In place of calculations or measurements, all entries below give a machine-learned model's estimate of what the named method would yield. Some random noise has been added.

Estimated HSE06 predicts the binding energy for Al substituting for Ti adjacent to one Au atom in an interstitial position in anatase TiO2 (remark: all defects neutral) to be about 0.93 eV.
Here the neutral-state binding energy for the nearest-neighbour configuration of a single Si atom replacing S and P on the S sublattice in monolayer WS2 is given by estimated HSE06 as about 1.1 eV.
Going by estimated HSE06, the neutral-pair binding energy for the Ba-on-Zn substitution and a single Te atom replacing O in adjacent positions in the ZnO (P63mc) lattice should be -0.36 eV.
For a single Cd atom replacing In immediately neighbouring an interstitial Mn atom in zinc-blende InP, the estimated HSE06 pair binding energy (neutral charge states, negative if unbound) is about 1.70 eV.
For the nearest-neighbour pair of the Mn-on-W substitution and Ru occupying one W site in bulk 2H-WSe2, the pair stabilization energy (energy saved by combining two neutral defects into a neutral complex) expected from estimated HSE06 is about 0.8 eV.
Estimated HSE06 pairing energy (isolated neutral defects minus neutral pair, positive if bound) for a pair of adjacent defects in ZnTe comprising an interstitial Li atom and Al at an interstitial site: 1.00 eV.
We consider the nearest-neighbour configuration of an extra Na atom between lattice sites and one Ba atom in place of a host Ti atom in rutile TiO2 (remark: all defects neutral), for which the estimated HSE06 defect-pair binding energy is about 3.56 eV.
Method: estimated HSE06; property: neutral binding energy (referenced to the two isolated neutral defects, positive if pairing is favoured); structure: Na at a site normally held by Ga and one Sb atom in place of a host As atom side by side in zinc-blende GaAs; value: 0.46 eV.
